Estimated by a model fitted to DFT

Q: What does surrogate HSE06 give for the first-neighbour pair formed by one P atom in place of a host O atom and one Li atom in an interstitial position in alpha-quartz GeO2 in P3121 (remark: shallow levels aren't counted)?
A: The E(+2/+1) − E_VBM is 2.2 eV.

Q: What does estimated HSE06 give for a nearest-neighbor pair of interstitial Cu and Ti at an O site in anatase TiO2 (remark: shallow levels aren't counted)?
A: The transition level for +3/+2 relative to the VBM is 3.1 eV.

Q: What does estimated HSE06 give for interstitial Cu next to interstitial vanadium (V, which isn't a vacancy) in monoclinic HfO2 in P21/c (remark: shallow levels aren't counted)?
A: The (0/−) acceptor level above the valence band is 4.93 eV.

Q: What does ML-estimated HSE06 give for a single C atom replacing Zr with substitutional As on the Hf site as its nearest neighbour in Hf0.5Zr0.5O2 in hafnia's polar orthorhombic form, with Hf and Zr in alternate (001) planes?
A: The binding energy (Fermi level at mid-gap) is 0.99 eV.

Q: What does ML-HSE06 give for the nearest-neighbour configuration of interstitial F and the La_Ga substitutional defect in wurtzite GaN (remark: shallow levels aren't counted)?
A: The transition level above valence band (0/-1) is 0.8 eV.

Task: estimate the estimated HSE06 result for P on the C sublattice paired with Te on the C sublattice at nearest-neighbour distance in C in Fd-3m (remark: shallow levels aren't counted).
Answer: ε(+3/+2) measured down from the conduction band edge 3.77 eV

Task: estimate the ML-predicted HSE06 result for Pt in interstitial configuration in the 0 charge state in litharge-type SnO.
Answer: activation energy for migration 0.9 eV

Task: estimate the ML-estimated HSE06 result for B on Si's site next to I on C's site in 4H-SiC.
Answer: binding energy (attraction positive) for B_Si(-1) + I_C(+3) → B_Si–I_C(+2) 2.99 eV